Machine-learning estimates for real and hypothetical materials:

When Fe9NbW2 in P3m1, #156 is calculated with ML-DFT-r2SCAN, the plasma frequency is 2.5 eV. When AgAl8AsCa6Pd8 in R3m, #160 is calculated with ML-DFT-r2SCAN, the formation energy is -0.8 eV per atom. When a (010)-oriented surface of CaCs2O12Pu3 in P-1, #2 is calculated with ML-r²SCAN+U, the ionization potential is 5.1 eV. We ran ML-DFT-r2SCAN on a (20-3)-oriented surface of K3S15Sc7Tb3 in Cm, #8 and found that its surface energy is 0.5 J/m². We ran ML-r²SCAN+rVV10 with HSE06 band edges on a R-3m Th3N4(0001)/I-42d CuInSe2(101) heterostructure and found that its valence offset (film less substrate) is -0.1 eV. We ran ML-DFT-PBEsol on MnNbP2O6 in P1 and found that its formation energy is -2.0 eV per atom. We ran ML-r²SCAN, averaged at 300 K, over all directions on Ca7MoO11Zn2 in Immm, #71 and found that its mean hole mass is 8 mₑ. When CoPd5Se4 in I222, #23 is calculated with ML-DFT-r2SCAN, the shear modulus is 32 GPa.